Estimated by a model fitted to DFT

With ML-predicted DFT-HSE06, we obtain for N on O's site next to interstitial Cr in α-Al2O3 (space group R-3c) a binding energy E$_{b}$ (Fermi level at the valence band maximum, energy cost of separating the pair) of -2.27 eV.

Calculations on a pair made of an O interstitial defect and a Ca atom occupying an Al lattice site in 2H-aluminium nitride with estimated DFT-HSE06 (remark: shallow levels aren't counted) yield a (2+/1+) defect level above the top of the valence band of 0.04 eV.

Calculations on Hf migration by the interstitial mechanism in GaAs (space group F-43m) (zinc-blende, charge +4) with estimated DFT-HSE06 yield a migration barrier of 1.93 eV.

With ML-predicted DFT-HSE06, we obtain for a pair made of a Si atom occupying a Cu lattice site and an Al atom occupying a Cu lattice site in cuprite red copper oxide a binding energy E$_{b}$ (neutral defects, energy cost of separating the pair) of -0.25 eV.

With surrogate DFT-HSE06, we obtain for a pair made of a Ni interstitial defect and a N interstitial defect in B3 aluminium arsenide a binding energy E$_{b}$ (neutral defects, energy cost of separating the pair) of 0.69 eV.

With estimated DFT-HSE06, we obtain for a pair made of a Ti atom occupying an Y lattice site and a Si atom occupying an Y lattice site in cubic yttrium sesquioxide (space group Ia$\bar{3}$, #206) a binding energy E$_{b}$ ((Si$_\text{Y}$–Ti$_\text{Y}$)$^{1-}$ from Si$_\text{Y}^{1-}$ + Ti$_\text{Y}^{0}$, energy cost of separating the pair) of 0.58 eV.

Calculations on a pair made of a vanadium atom occupying a C lattice site and a Sb atom occupying a Si lattice site in 4H-carborundum with ML-estimated DFT-HSE06 yield a binding energy E$_{b}$ ((Sb$_\text{Si}$–vanadium$_\text{C}$)$^{2+}$ from Sb$_\text{Si}^{1+}$ + vanadium$_\text{C}^{1+}$, energy cost of separating the pair) of -0.09 eV.

With ML-predicted DFT-HSE06, we obtain for a pair made of a vanadium interstitial defect and a substitutional O impurity in cubic diamond (carbon) a binding energy E$_{b}$ ((O$_\text{C}$–vanadium$_\text{i}$)$^{0}$ from O$_\text{C}^{0}$ + vanadium$_\text{i}^{0}$, energy cost of separating the pair) of 5.27 eV.